Estimates, from a fitted model

Columns: ML-estimated Debye temperature [kelvins]; ML-estimated melting point [K]
Mg-Ni compound MgNi: 396 1300
Ir₀.₅₆₂₆B₀.₀₁₇₄Rh₀.₃₆Se₂: 239 1400
niobium hafnium sulfide NbHfS₅ (Cmcm): 247 1500
molybdenum oxide Mo₂O: 398 1900
terbium indium germanide TbIn₂Ge: 213 1200
niobium copper germanide NbCu₂Ge: 298 1500
CuGeWO₆: 428 1500
CaGe₂Ru₂: 308 1600